Machine-learning estimates, not calculations

Formula, Functional, Remark, Work of separation [J/m²]
Ru (10-10)/NdGa2 (10-11), surrogate r2SCAN+rVV10, -, 4.02
Os (0001) coating on NbN (001), surrogate r2SCAN+rVV10, "this method has passed no lab check, and failed one on pairs that react", 3.81
TaSe3 (10-1)/W2C (101), surrogate r2SCAN+rVV10, -, 1.9
P-3m1 CaMg2Bi2(0001) on F-43m InP(111)A, surrogate r2SCAN+rVV10, -, 1.02
Pnma NiSi(001) on Pm-3m TbMg(110), surrogate r2SCAN+rVV10, -, 2.92
Nb (110)/Bi2Te2Se (0001), surrogate r2SCAN+rVV10, this method failed a lab check: work of separation, 2.15
Y3Ge5 (001)/ZrRu (110), surrogate r2SCAN+rVV10, -, 2.88
GeSe (100)/AlF3 (01-12), surrogate r2SCAN+rVV10, -, 0.2
Fm-3m Co2MnSi(111) on Pmn21 Cu2MgSiSe4(010), surrogate r2SCAN+rVV10, this method failed a lab check: work of separation, 1.88
Na (100)/Nb3Au (100), surrogate r2SCAN+rVV10, -, 1.43
Sb2Te3 (0001)/Sn2S3 (001), surrogate r2SCAN+rVV10, -, 0.24
ZrIr3 (100)/Cu2ZnSnS4 (100), surrogate r2SCAN+rVV10, this method failed a lab check: work of separation, 3.01